Machine-learning estimates, not calculations

Crystal & Space group & System & Functional & Remark & Result \\
\hline
monoclinic HfO2 & P21/c & F on O's site next to Nb on Hf's site & ML-estimated DFT-HSE06 & - & binding energy (positive if they attract) (F_O(+1) + Nb_Hf(-1) → F_O–Nb_Hf(0)) 0.44 eV \\
3C-silicon carbide & F-43m, no. 216 & Ca–Te complex (Ca_C–Te_Si) & estimated DFT-HSE06 & - & binding energy (positive if they attract) (Ca_C(0) + Te_Si(+2) → Ca_C–Te_Si(+2)) 1.28 eV \\
silicon & - & Cl–F complex (Cl_i–F_i) & estimated DFT-HSE06 & shallow levels aren't counted & transition level above valence band (+2/0) 0.22 eV \\
α-alumina & R-3c, no. 167 & Ga–Nb complex (Ga_Al–Nb_Al) & estimated DFT-HSE06 & - & binding energy (positive if they attract) (between neutral defects) 0.11 eV \\
monoclinic zirconia & P2_1/c, no. 14 & In–Sr complex (In_Zr–Sr_Zr) & estimated DFT-HSE06 & - & binding energy (positive if they attract) (between neutral defects) 0.85 eV \\